Estimates from a network trained on simulations for known or invented materials (not simulated directly).

Formula & Symmetry & Case & Theory & Remark & Result \\
\hline
Pna2$_{1}$ ZnSiN$_{2}$(100)/P-6c2 BaTiSi$_{3}$O$_{9}$(0001) & - & - & ML-r²SCAN+rVV10 with HSE06 band edges & - & VBM of the film relative to the substrate 1.27 eV \\
amorphous Cr76Zr13Ti6Si5 oxide & - & - & ML-r²SCAN+rVV10 & a learned potential made the glass & formation energy relative to the pure elements -2.36 eV/atom \\
Al$_{3}$La$_{6}$S$_{14}$ & #143 & - & ML-r2SCAN & - & shear elastic modulus 26.2 GPa \\
Fe$_{2}$Se$_{3}$O$_{10}$ & #36 & H$_{i}$ center & ML-HSE06 & further charges may be stable & ε(+1/0) − E$_{v}$ 2.28 eV \\
WNi4 on AlGaSb2(001) & - & - & ML-r²SCAN with HSE06 band edges & this method failed a lab check & Schottky barrier Φ$_{n}$ 0.56 eV \\
CrScLiRb$_{3}$I$_{9}$ & #2 & at a temperature of 300 K & ML-r²SCAN+U+rVV10 & - & lattice thermal conductivity κ$_{l}$ in the absence of isotopic disorder 0.309 W m⁻¹ K⁻¹ \\
VSn$_{2}$BaF$_{8}$ & #2 & - & ML-r²SCAN+U & - & electron band mass 0.79 m₀ \\
junction between In$_{x}$Ga$_{1-x}$As (x = 0.875) and GaAs, coherently strained to (001)-oriented Al$_{0.5}$Ga$_{0.5}$P & - & - & ML-HSE06+SOC & this method failed a lab check & VBM of the first layer relative to the second layer 0.33 eV \\